Ta5O (Cmmm), (151) surface by ML-DFT (r2SCAN) -> work function 4.24 eV